A fitted model's guesses

Task: estimate the ML-r2SCAN result for ZrCuPd21Se14 (Ibam, No. 72).
Answer: volume-normalised absorption cross-section of a small spherical particle in water over 400–700 nm 18.7 μm²/μm³